Estimates, from a fitted model

For each compound: ML-estimated band gap [eV]; ML-estimated volume modulus [GPa]
MgAl2Se0.03S3.97: 4.2 70
ScO2 (scandium dioxide): 5.0 200
orthorhombic MnGeP2 (manganese germanium diphosphide) (space group Pna21): 1.3 72
EuSbW2O9 (space group Pnma): 3.4 80
Nd0.95Bi0.05ZnAsO: 1.7 80
La2O0.05Te0.95N6: 2.1 78
monoclinic Nd2NiTiO6 (space group P21/c): 2.4 170
Sr(N3)Br: 4.6 40